Machine-learning estimates, not calculations

Task: estimate the ML-HSE06 result for a complex of S at an O site and the O vacancy in bixbyite Sc2O3 (remark: shallow levels aren't counted).
Answer: thermodynamic -1/-2 level above the valence band 5.64 eV

Q: What does ML-predicted HSE06 give for a F_C substitution beside an Al_Si substitution in 4H-SiC (remark: shallow levels aren't counted)?
A: The +2/0 level relative to the VBM is 1.56 eV.

Task: estimate the surrogate HSE06 result for the C-on-S substitution and C at a site normally held by S on neighbouring sites in tungstenite (WS2) [P63/mmc] (remark: shallow levels aren't counted).
Answer: ε(-1/-2) − E_V 1.25 eV

Q: What does estimated HSE06 give for an extra, interstitial K atom beside interstitial H in cubic GaAs (remark: shallow levels aren't counted)?
A: The ε(+2/0) − E_V is 0.49 eV.